1. Mg10Ga2Ge7As7P11 (space group I-42d): ML-r2SCAN meta-GGA highest LO phonon frequency at Γ 402 cm^-1
2. Bi3NaS5 (space group P-1, No. 2): ML-r2SCAN+rVV10 highest LO phonon frequency at Γ 300 cm^-1
3. SrTe4PbO4 (space group Cm, No. 8): ML-r2SCAN meta-GGA highest LO phonon frequency at Γ 616 cm^-1
4. VScCa5NaO8 (space group P1, No. 1): ML-r2SCAN meta-GGA highest LO phonon frequency at Γ 592 cm^-1
5. Ag2MgSnS4 (space group P-42m): ML-r2SCAN meta-GGA highest LO phonon frequency at Γ 382 cm^-1
6. Na2SiSe3 (space group C2/m): ML-r2SCAN+rVV10 highest LO phonon frequency at Γ 485 cm^-1
7. SbO5P (space group P4/n, No. 85): ML-r2SCAN meta-GGA highest LO phonon frequency at Γ 1216 cm^-1
8. NbAg3S4 (space group P-43m, No. 215): ML-r2SCAN+rVV10 highest LO phonon frequency at Γ 400 cm^-1
9. Ba8P5At (space group I-4): ML-r2SCAN+rVV10 highest LO phonon frequency at Γ 247 cm^-1
10. Y3AuO6 (space group P-1, No. 2): ML-r2SCAN meta-GGA highest LO phonon frequency at Γ 683 cm^-1
11. SnCaBa2Se4 (space group P2/m, No. 10): ML-r2SCAN+rVV10 highest LO phonon frequency at Γ 214 cm^-1
12. Ca6Ge2As2N2O9 (space group C2/m): ML-r2SCAN meta-GGA highest LO phonon frequency at Γ 1003 cm^-1
13. SrSe (space group Fm-3m, No. 225): ML-r2SCAN+rVV10 highest LO phonon frequency at Γ 201 cm^-1
14. ZrTeO4 (space group I4_1/amd, No. 141): ML-r2SCAN+rVV10 highest LO phonon frequency at Γ 776 cm^-1
15. Na2Bi2B2TeO10 (space group P21/c): ML-r2SCAN meta-GGA highest LO phonon frequency at Γ 1359 cm^-1
16. MgPt3Cl6O24 (space group R3, No. 146): ML-r2SCAN meta-GGA highest LO phonon frequency at Γ 1184 cm^-1